Surrogate-model predictions

Crystal; Symmetry; System; Functional; Result
4H-SiC; P63mc; F on Si's site next to interstitial vanadium (V, which isn't a vacancy); ML-predicted HSE06 hybrid DFT; pair binding energy (E_F at midgap, energy cost of separating the pair) 3.11 eV
β-Si3N4; -; complex of substitutional phosphorus on the silicon site and substitutional lanthanum on the silicon site; ML-HSE06 hybrid DFT; pair binding energy (La(Si)′ + P(Si)^• → (La(Si)-P(Si))^×, energy cost of separating the pair) 1.08 eV
α-Al2O3; -; complex of substitutional zirconium on the aluminum site and substitutional tin on the aluminum site; surrogate HSE06 hybrid DFT; pair binding energy (Sn(Al)′ + Zr(Al)^× → (Sn(Al)-Zr(Al))′, energy cost of separating the pair) 1.14 eV
monoclinic HfO2; P21/c; S on O's site next to interstitial Be; estimated HSE06 hybrid DFT; pair binding energy (S(O)^•• + Be(i)^•• → (S(O)-Be(i))^••••, energy cost of separating the pair) -0.62 eV